These calculated values have been blurred a little, so none is exact

Formula & Space group & Case & Functional & Result \\
\hline
indium gallium zinc oxide (InGaZnO4) & P2/m & H_i-O_i complex, alloy with ordered site occupancy & approximate hybrid DFT (HSE06) & (+1/-1) thermodynamic transition level above the valence band edge 1.61 eV \\
monoclinic HfO2 & - & Al_Hf-Cu_i complex & approximate hybrid DFT (HSE06) & (+2/+1) thermodynamic transition level above the valence band edge 1.16 eV \\
wurtzite GaN & P63mc & Zn on Ga's site next to a vacancy of N & approximate hybrid DFT (HSE06) & (+2/0) thermodynamic transition level above the valence band edge 0.97 eV \\